Neural-network predictions for materials that may not exist (not first-principles results)

Calculations on a (0001) slab of V₃Te₄ (vanadium telluride) [R3̄m, rhombohedral] with ML-r2SCAN+rVV10 yield a direction-averaged surface stress (tensile positive) of 0.46 N/m.
With ML-r2SCAN meta-GGA, we obtain for RbLi₂AsO₄ [I4̄2m, tetragonal] an in-plane (ab) electron effective mass of 0.53 m₀.
Calculations on a neutral Cu vacancy in NdCu2Ge2 [I4/mmm] with ML-r2SCAN meta-GGA (remark: 4f moments left out) yield a net moment change per monovacancy (ΔM_vac) of -0.001 μB.
Calculations on ScSbTe [Pnma, orthorhombic] with ML-r2SCAN meta-GGA yield an ε′(633 nm) of 9.5.
With ML-r2SCAN+rVV10, we obtain for Cs₂Te (cesium telluride) [P6₃/mmc, hexagonal] a minimum lattice thermal conductivity of 0.200 W/(m·K).
With ML-r2SCAN meta-GGA, we obtain for Ba₆TiO₈ (barium titanium oxide) [Fm3̄m, cubic] (300 K) a v_median of heat-carrying phonons of 2.32 km s⁻¹.
With ML-r2SCAN meta-GGA, we obtain for Li2BaPbO4 [I-42m] a me* along c of 0.53 m₀.
Calculations on SCuRuO4 [I4mm] with ML-r2SCAN meta-GGA yield an intensity reflection coefficient at 450 nm of 21.8 %.
Calculations on SrBi₂O₄ (strontium bismuth oxide) [Pnma, orthorhombic] with ML-r2SCAN meta-GGA yield a combined IR intensity of all vibrational modes of 6009 km/mol.
Calculations on AgGeTe₄ [C2/m, monoclinic] with ML-r2SCAN+rVV10 yield a ħω_p (max) of 6.30 eV.
With ML-r2SCAN meta-GGA, we obtain for Hf₆WO₆N₆ [R3̄, rhombohedral] an atomization energy per atom of 7.44 eV atom⁻¹.
Calculations on Er₂MgInC (erbium magnesium indium carbide) [P4/mmm, tetragonal] with ML-r2SCAN meta-GGA yield a C66 of 56.3 GPa.